At the ML-DFT-r2SCAN level, HfTi₂C₃ (space group P-3m1) shows a reflectivity (550 nm) of 44.9 %. At the ML-DFT-r2SCAN level, SrMn₂Rh₅ (space group Immm) shows a reflectivity (550 nm) of 61.8 %. At the ML-DFT-r2SCAN level, Mg₂InCu₂Ni₂Rh₃ (space group P4mm) shows a reflectivity (550 nm) of 58.4 %. According to ML-DFT-r2SCAN, Hf₂TiGa₂ (space group P4/mbm) has a reflectivity (550 nm) of 42.5 %. At the ML-DFT-r2SCAN level, Co2NiPt (space group Cmcm) shows a reflectivity (550 nm) of 67.4 %. At the ML-DFT-r2SCAN level, Ir4Si3 (space group I4/mmm) shows a reflectivity (550 nm) of 47.4 %. According to ML-DFT-r2SCAN, Ac₄Si₃ (space group P-62m) has a reflectivity (550 nm) of 47.5 %. At the ML-DFT-r2SCAN level, BaZnAl (space group P-6m2) shows a reflectivity (550 nm) of 49.2 %. According to ML-DFT-r2SCAN, Sr₂In₁₇ (space group R-3m) has a reflectivity (550 nm) of 81.6 %. At the ML-DFT-r2SCAN level, Zr₂Ta₁₂Sn₁₆SbPd₂ (space group P-42m) shows a reflectivity (550 nm) of 50.5 %. According to ML-DFT-r2SCAN, Ga₃Zn₂ (space group P4/mbm) has a reflectivity (550 nm) of 88.6 %. At the ML-DFT-r2SCAN level, TaMoB (space group Cmcm) shows a reflectivity (550 nm) of 52.8 %.